Machine-learning estimates, not calculations

## β-Ga2O3, one C atom in an interstitial position next to N substituting for O
ML-HSE06 results
binding energy of the pair in charge state +1: 2.16 eV

## α-quartz SiO2, complex of N replacing an O atom and a Nb atom occupying a Si site
surrogate HSE06 results
remark: shallow levels aren't counted
+1/0 level, VBM-referenced: 1.72 eV

## diamond cubic Si [Fd-3m], substitutional Ag on the Si site immediately neighbouring Ni occupying one Si site
ML-estimated HSE06 results
neutral complex dissociation energy: 1.64 eV

## ZrO2 [P42/nmc], mobile interstitial Pd [+2], tetragonal
ML-r2SCAN results
migration enthalpy: 2.28 eV

## β-Si3N4, S substituting for N as a nearest neighbour of the Sc_Si substitutional defect
estimated HSE06 results
energy gain upon S_N(+1) + Sc_Si(-1) → S_N–Sc_Si(0): 0.89 eV

## monoclinic HfO2 [P21/c], Re on the Hf sublattice as a nearest neighbour of Ta occupying one Hf site
surrogate HSE06 results
remark: shallow levels aren't counted
charge transition level (+4/+3) below the conduction band minimum: 3.97 eV

## wurtzite GaN, Hf on Ga's site next to interstitial Cr
ML-predicted HSE06 results
complex binding energy, Hf_Ga(+1) + Cr_i(+2) → Hf_Ga–Cr_i(+3): -0.83 eV

## ZnTe [F-43m], complex of Fe replacing a Zn atom and a Cr_i interstitial
ML-HSE06 results
energy gain upon Fe_Zn(0) + Cr_i(+2) → Fe_Zn–Cr_i(+2): 0.25 eV

## zinc-blende InP, Mg in place of one In atom next to substitutional Y on the In sublattice
ML-HSE06 results
binding energy (positive if they attract) (between neutral defects): 0 eV

## rhombohedral perovskite LaAlO3, Ga_Al-C_i complex
ML-estimated HSE06 results
pair binding energy (Ga_Al(0) + C_i(+1) → Ga_Al–C_i(+1)): 0.08 eV

## h-BN [P63/mmc], Cl occupying one N site and an extra K atom between lattice sites on neighbouring sites
ML-HSE06 results
pair binding energy at total charge -1: 3.01 eV

## GaSb, +4 state of Ru_int, zinc-blende
ML-predicted HSE06 results
hopping barrier for long-range diffusion: 1.62 eV